These calculated values have been blurred a little, so none is exact.

Evaluating the electron barrier from the first layer into the second for the In₀.₆₂₅Ga₀.₃₇₅As₀.₀₆₂₅P₀.₉₃₇₅/AlAs interface on a (001) AlAs substrate with approximate HSE06+SOC gives about 0.19 eV.
For the electron barrier from the first layer into the second of the ZnTe/CdS₀.₆₂₅Te₀.₃₇₅ interface on a (001) GaSb substrate, approximate HSE06+SOC yields about -1.1 eV.
If approximate HSE06+SOC is used for the Al₀.₆₂₅Ga₀.₃₇₅As/In₀.₇₅Al₀.₂₅P interface on a (001) GaAs substrate, the resulting electron barrier from the first layer into the second is -0.3 eV.
We consider KTaO3/K0.5Na0.5TaO3 on PbTiO3(001) (remark: this method failed a lab check: barrier for electrons), for which the approximate dielectric-dependent hybrid+SOC electron barrier from the first layer into the second is about 0.18 eV.
For the electron barrier from the first layer into the second of the KNb₀.₇₅Sb₀.₂₅O₃/PbTiO₃ interface on a (001) PbTiO₃ substrate (remark: this method failed a lab check: barrier for electrons), approximate dielectric-dependent hybrid+SOC yields 0.28 eV.
